A fitted model's guesses for materials that may not exist (not calculations)

With ML-r2SCAN+D3, we obtain for amorphous Ge18As9Te54Se19 (remark: a learned potential made the glass) an energy of formation (E_form) of 0.02 eV/atom. With ML-r2SCAN+rVV10, we obtain for the (100) Na₆GaSb₃ surface (space group P2₁/m, No. 11) (from the bulk band edges) an E_vac − E_VBM of 2.96 eV. Calculations on a neutral Te vacancy in Li3Pt4Te8 (space group Pbcn) (Te-rich) with ML-r2SCAN+rVV10 yield an E_form of 1.44 eV. With ML-DFT-r2SCAN, we obtain for Heusler ScPt₂Al an intrinsic resistivity at 300 K of 23.7 μΩ cm. Calculations on interstitial molybdenum in silver yttrium molybdate (space group I4̄m2, No. 119) (in the growth regime where the defect forms most readily) with ML-r2SCAN with HSE06 band edges (remark: further charges may be stable) yield a formation energy (E_F = E_g/2) of 4.64 eV. Calculations on RhPO4 (space group Pnma) with an ML model of an optimally tuned hybrid with spin-orbit coupling yield a predicted E_g of 3.62 eV. Calculations on GaAgGeS₂O₂ (space group P3̄m1, No. 164) with ML-DFT-r2SCAN yield an average electron effective mass of 0.29 m0. With ML-DFT-r2SCAN, we obtain for the (211) B₂Mn₂O₇ surface (space group Fd3̄m, No. 227) an E_vac − E_VBM of 6.92 eV. Calculations on an isolated Sn solute atom in copper with ML-DFT-r2SCAN yield an enthalpy of solution from the pure element of 0.53 eV. With ML-r2SCAN+U and HSE06, we obtain for Ag₂Ni₃F₈ (space group C2/m, No. 12) a static dielectric constant ε_0 of 5.36. Calculations on TlFeO(CO₃) (space group P6̄2m, No. 189) with ML-r2SCAN+U yield a hole effective mass m_h* of 2.37 m0. Calculations on 1L-SnSe₂ contacted by Zr (0001) with ML-r2SCAN+rVV10 with HSE06 band edges (remark: this method failed a lab check) yield a Φ_Bn of 0.60 eV. With ML-r2SCAN+U+rVV10, we obtain for the (101̄0) RaCaCrF₇ surface (space group P6₃/m, No. 176) a γ_surf of 0.64 J m-2. With ML-r2SCAN+rVV10, we obtain for B₄C (010) [Cm] with a ZnSe (110) [F4̄3m] overlayer (remark: this method failed a lab check) a separation work of 1.87 J m-2. With ML-DFT-r2SCAN, we obtain for Na6Ti3Mn2As2O15 (space group Cmcm) a high-frequency dielectric constant ε_∞ of 3.75. Calculations on CuAlO₂ (101̄0) [P6₃/mmc] with a Na₃AgO₂ (001) [Ibam] overlayer with ML-r2SCAN+rVV10 with HSE06 band edges yield an E_v(film) - E_v(substrate) of 1.03 eV. With ML-r2SCAN+rVV10 with HSE06 band edges, we obtain for Sb₂O₃ (100) (valentinite structure) with a Pb (111) overlayer a Φ_Bn of 1.09 eV. With ML-r2SCAN+U, we obtain for CuNiFeHfO₅ (space group Pmn2₁, No. 31) a formation energy per atom of -2.05 eV/atom. With ML-DFT-HSE06, we obtain for a-S₄₂Se₂₀As₁₉Si₁₉ (remark: a learned potential made the glass) a predicted E_gap (excl. tail states) of 2.94 eV. Calculations on amorphous Se75Al18Mg7 oxide with an ML model of a learned potential yield a ρ of 3.47 g/cm3. With ML-DFT-r2SCAN, we obtain for a dilute Ga solute in Cr (space group Im-3m) an enthalpy of solution from the pure element of -0.15 eV. Calculations on Gd₃MnAlS₇ (space group P6₃, No. 173) with ML-DFT-r2SCAN yield a high-frequency dielectric constant ε_∞ of 6.71. Calculations on a-SiO₂-Al₂O₃-MgO (molar ratio 91.2:3.6:5.2) with ML-r2SCAN+rVV10 (remark: a learned potential made the glass) yield a formation energy relative to the pure elements of -2.98 eV/atom. With ML-DFT-HSE06, we obtain for the (101̄1) CaFeVSb₂(PO₄)₆ surface (space group R3, No. 146) (from the bulk band edges) an E_vac − E_VBM of 8.52 eV.